Estimates from a network trained on simulations for possibly hypothetical materials

Calculations on MgS0.5Se0.5/In0.125Al0.5625Ga0.3125As on CdS0.75Se0.25(001) with ML-HSE06 + spin-orbit coupling (remark: this method failed a lab check) yield a hole barrier from the first layer into the second of -1.84 eV.
Calculations on Lu4Hf3Se12 (C2/m, no. 12) with ML-r2SCAN meta-GGA yield a mean electron mass of 0.59 electron masses.
Calculations on Y3Mn3Ge7Pt3(01-18) surface (R-3m, no. 166) with ML-RPBE yield an adsorption energy of OH by RPBE of -1.13 eV.
Calculations on Fd-3m Si (111) covered by Pm-3n V3Sn (110) with ML-r²SCAN+rVV10 with HSE06 band edges (remark: this method failed a lab check) yield an electron barrier of 0.36 eV.